Surrogate-model predictions

Compound  Functional  Remark  Work of separation [J/m²]
tetragonal FePt (001) on rock-salt TbAs (100)  ML-r2SCAN+rVV10  -  2.8
fcc Cu (100) on orthorhombic Nb2B3 (111)  ML-r2SCAN+rVV10  -  3.3
Fd-3m Bi2Ru2O7(111) on Im-3m Fe(111)  ML-r2SCAN+rVV10  -  2.8
cubic Fe4N (111) on tetragonal NbAs (101)  ML-r2SCAN+rVV10  -  3.8
cubic Fe4N (110) on bcc Mo (100)  ML-r2SCAN+rVV10  -  4.6
hexagonal La (0001) on cubic KHgF3 (110)  ML-r2SCAN+rVV10  this method failed a lab check: work of separation  4.7
cubic CuCl (110) on α-Li3N (10-10)  ML-r2SCAN+rVV10  -  0.5
cubic AlAs (100) on orthorhombic BaZnF4 (010)  ML-r2SCAN+rVV10  -  0.9
Im-3m Na(111) on R-3m Ba3As2O8(0001)  ML-r2SCAN+rVV10  this method failed a lab check: work of separation  0.7
P42/n Zr3Si(100) on Pnma Ba3GeO(010)  ML-r2SCAN+rVV10  this method failed a lab check: work of separation  1.4
fcc Cu (110) on orthorhombic CuTe (001)  ML-r2SCAN+rVV10  -  1.2
hexagonal Hf5Ge3 (0001) on cubic InP (111)B  ML-r2SCAN+rVV10  this method failed a lab check: work of separation  3.1
I41/a SrZnF4(001) on Im-3 IrP3(100)  ML-r2SCAN+rVV10  -  0.5
δ-Ni2Si (100) on orthorhombic FeSe2 (010)  ML-r2SCAN+rVV10  this method failed a lab check: work of separation  2
P63/mmc Nd(0001) on F-43m AlP(111)A  ML-r2SCAN+rVV10  this method failed a lab check: work of separation  2.4
zinc-blende AlSb (100) on orthorhombic Ba2PdF6 (100)  ML-r2SCAN+rVV10  -  1.6
Pnma Ir3Si4(100) on P21/c MoO2(10-1)  ML-r2SCAN+rVV10  -  2.3
interface between Tl (0001) and CeO2 (111) (fluorite type)  ML-r2SCAN+rVV10  this method failed a lab check: a work of adhesion's change between two substrates  0.7
cubic Ir (111) on monoclinic Te2O5 (001)  ML-r2SCAN+rVV10  this method failed a lab check: work of separation  1.4
α-Pa (110) on hexagonal CuS (0001)  ML-r2SCAN+rVV10  -  4.7
Bi(0001) on B-ended VB2(0001) (aluminium diboride structure)  ML-r2SCAN+rVV10  this method has passed no lab check, and failed one on pairs that react  0.9
tetragonal FePt (100) on cubic GeTe (111)  ML-r2SCAN+rVV10  this method failed a lab check: work of separation  2.4
rhombohedral RbLuSe2 (10-14) on orthorhombic Ag2SiO3 (001)  ML-r2SCAN+rVV10  -  1.2
P42/mnm SnO2(100) on P-1 Te3SeO8(001)  ML-r2SCAN+rVV10  -  0.4
orthorhombic V3B4 (001) on tetragonal BaNb4O6 (100)  ML-r2SCAN+rVV10  -  6
interface between Mg (0001) and Ti-terminated Ti2SnC (0001) (211 MAX type)  ML-r2SCAN+rVV10  this method has passed no lab check, and failed one on pairs that react  2.6
I4/mcm CuAl2(211) on R-3m RbNdS2(10-14)  ML-r2SCAN+rVV10  this method failed a lab check: work of separation  0.8
cubic ZrRh3 (110) on orthorhombic SrSnO3 (001)  ML-r2SCAN+rVV10  this method failed a lab check: work of separation  2.6
WC-type ZrTe (10-11) on orthorhombic BaH2 (001)  ML-r2SCAN+rVV10  this method failed a lab check: work of separation  1.3
I4/mmm In(001) on Pm-3n V3Si(100)  ML-r2SCAN+rVV10  -  2.4
antiperovskite Ti3AlN (110) on cubic Cs2SnCl6 (110)  ML-r2SCAN+rVV10  this method failed a lab check: work of separation  1.8
monoclinic Ba3P14 (010) on cubic ScAuSn (100)  ML-r2SCAN+rVV10  -  1